Machine-learning estimates, not calculations

An I–Fe defect pair (I(O)–Feᵢ) in monoclinic Ga₂O₃ was studied in ML-estimated HSE06, where its binding energy (positive if they attract) (I_O(+2) + Fe_i(+2) → I_O–Fe_i(+4)) equals -1.02 eV.
Within ML-predicted HSE06, a B–Si defect pair (BHf–SiHf) in monoclinic HfO₂ (P2₁/c, monoclinic) (remark: shallow levels aren't counted) is found to have a transition level above valence band (-1/-3) of 5.04 eV.
Within estimated HSE06, Sb on Ge's site next to Ta on Ge's site in rutile GeO2 (P42/mnm) is found to have a binding energy (positive if they attract) (Sb_Ge(+1) + Ta_Ge(+1) + 2 e⁻ → Sb_Ge–Ta_Ge(0)) of -0.22 eV.
Within ML-predicted HSE06, an indium divacancy (VIn–VIn) in InGaZnO₄ (P2/m, monoclinic) (ordered alloy) (remark: shallow levels aren't counted) is found to have a transition level above valence band (-2/-3) of 1.83 eV.
Within estimated HSE06, Au on Si's site next to Ge on Si's site in 4H-SiC (P63mc) (remark: shallow levels aren't counted) is found to have a transition level above valence band (-2/-3) of 2.88 eV.
Within estimated HSE06, Pd on Si's site next to S on Si's site in diamond cubic Si (Fd-3m) is found to have a binding energy (positive if they attract) (between neutral defects) of 1.77 eV.
Within estimated HSE06, a C–H defect pair (Cᵢ–Hᵢ) in ZnO is found to have a binding energy (positive if they attract) (Fermi level at the conduction band's bottom) of 0.91 eV.
Within estimated r²SCAN, diffusion of N-site Te via N vacancies in β-Si₃N₄ (P6₃/m, hexagonal) (charge state 0) is found to have a migration barrier of 5.23 eV.
Diffusion of As-site Si via As vacancies in GaAs (charge state -2) was studied in ML-estimated HSE06, where its migration barrier equals 2.76 eV.
Within estimated HSE06, an Al–Se defect pair (AlHf–SeO) in HfSiO₄ (I4₁/amd, tetragonal) is found to have a binding energy (positive if they attract) (Fermi level at the valence band's top) of 2.68 eV.
Mn interstitial migration in InP (charge state 0) was studied in ML-estimated r²SCAN, where its migration barrier equals 0.63 eV.
Within ML-estimated HSE06, an O–O defect pair (O(N)–Oᵢ) in AlN is found to have a binding energy (positive if they attract) (O_N(+1) + O_i(-2) → O_N–O_i(-1)) of 2.62 eV.
Interstitial Cu next to interstitial vanadium (V, which isn't a vacancy) in cubic Y2O3 (Ia-3) was studied in surrogate HSE06, where its binding energy (positive if they attract) (Cu_i(-1) + vanadium_i(-1) → Cu_i–vanadium_i(-2)) equals 0.48 eV.
Within ML-HSE06, N on the O site neighboring vanadium at an interstitial site in rhombohedral perovskite LaAlO₃ is found to have a binding energy (positive if they attract) (Fermi level at the valence band's top) of -1.84 eV.
Br interstitial migration in ZnTe (charge state +1) was studied in ML-predicted r²SCAN, where its migration barrier equals 0.67 eV.
Within ML-predicted HSE06, a Ga–W defect pair (GaZr–WZr) in baddeleyite (ZrO₂) (remark: shallow levels aren't counted) is found to have a transition level above valence band (+1/0) of 3.24 eV.